Surrogate-model predictions

{"formula": "diamond", "case": "V_C-N_i complex", "xc": "ML-estimated HSE06", "remark": "shallow levels aren't counted", "transition level below conduction band (+1/0) [eV]": 4.09}
{"formula": "silicon", "case": "nearest-neighbour pair of S occupying one Si site and an interstitial Li atom", "xc": "ML-estimated HSE06", "binding energy for all-neutral constituents [eV]": 0.78}
{"formula": "GaAs", "sg": "F-43m", "case": "W migration by the vacancy mechanism, zinc-blende, on Ga's site, paired with a vacancy of Ga, charge 0", "xc": "estimated r2SCAN", "migration barrier [eV]": 2.19}
{"formula": "α-Ge", "case": "single P atom replacing Ge immediately neighbouring a single Zn atom replacing Ge", "xc": "estimated HSE06", "charge-conserving binding energy for P_Ge(+1) + Zn_Ge(-2) → P_Ge–Zn_Ge(-1) [eV]": 0.9}